Hf2TiNi5 datasheet
ML-estimated microhardness (typ.): 13 GPa
Co0.38Ru0.62Si datasheet
ML-estimated microhardness (typ.): 10 GPa